Estimates for ideal, clean interfaces

Calculations on a film of AgMg(110) on C-ended Ti3AlC(001) (antiperovskite type) with estimated r2SCAN+rVV10 (remark: this method has passed no lab check, and failed one on pairs that react) yield an interfacial work of separation of 2.02 J/m^2.
With estimated r2SCAN+rVV10, we obtain for ZnGa2Te4(100) with a CoPt(001) overlayer (remark: this method failed a lab check: work of separation) an interfacial work of separation of 1.78 J/m^2.
Calculations on Pm-3m Pd3Sn(110) on Fdd2 Sr3As4(110) with estimated r2SCAN+rVV10 (remark: this method failed a lab check: work of separation) yield an interfacial work of separation of 1.89 J/m^2.
Calculations on NbRh3(111) with a FePt(100) overlayer with estimated r2SCAN+rVV10 yield an interfacial work of separation of 4.22 J/m^2.